compound & symmetry & method & result \\
\hline
Cs$_{6}$MoP$_{4}$ & P6$_{3}$mc & ML-r2SCAN+rVV10 & effective mass of holes 1.7 m₀ \\
Co$_{2}$HgSeSnTe$_{3}$ & Cm & ML-HSE06 + spin-orbit coupling & effective mass of holes 0.6 m₀ \\
B$_{4}$BiHf$_{2}$O$_{12}$Tl & R$\bar{3}$ & ML-DFT-r2SCAN & effective mass of holes 4 m₀ \\
SrZn2Hf2O7 & I4/mmm & ML-DFT-r2SCAN & effective mass of holes 1.2 m₀ \\
PSb$_{3}$Se$_{6}$ & P2$_{1}$/c & ML-HSE06 + spin-orbit coupling & effective mass of holes 0.9 m₀ \\
C$_{36}$H$_{26}$As$_{4}$ & P$\bar{1}$ & ML-r2SCAN+rVV10 & effective mass of holes 5 m₀ \\
AlCa$_{2}$N$_{4}$P & Pmn2$_{1}$ & ML-DFT-r2SCAN & effective mass of holes 1.5 m₀ \\
C$_{2}$NaO$_{6}$Rh & R$\bar{3}$ & ML-DFT-r2SCAN & effective mass of holes 6 m₀ \\
Ca$_{3}$H$_{7}$Re & P6$_{3}$/mmc & ML-DFT-r2SCAN & effective mass of holes 4 m₀ \\
S5H9EuN2O8 & C2221 & ML-DFT-HSE06 & effective mass of holes 6 m₀ \\
Cl$_{2}$K$_{2}$O$_{14}$Rb$_{2}$SSr$_{6}$ & I4/mmm & ML-r2SCAN+rVV10 & effective mass of holes 2.6 m₀ \\
Zn5Te4S & I-4 & ML-r2SCAN+rVV10, without spin-orbit coupling, averaged at 300 K, over all directions & average hole effective mass 0.5 m₀ \\